| Formula | Method | Remark | n-type Schottky barrier height [eV] |
|---|---|---|---|
| RhSb/H-terminated diamond(110) Schottky contact | ML-r²SCAN with HSE06 band edges | this method failed a lab check | 4.9 |